formula & space group & case & method & valence band maximum below the vacuum level [eV] \\
\hline
Cs2NiH6 & No. 225 & (111) surface, from the bulk band edges & ML-DFT-HSE06 & 5.32 \\